SrMnCuP2 in I-4m2 by ML-DFT (r2SCAN) => shear modulus μ 35 GPa
NaTi2(PO4)3 in Fmmm by ML-DFT (r2SCAN) => shear modulus μ 63 GPa
CoZr3S6 in P2/m by ML-DFT (r2SCAN) => shear modulus μ 42 GPa
Ba3Al2O6 in R3c by ML-DFT (r2SCAN) => shear modulus μ 32 GPa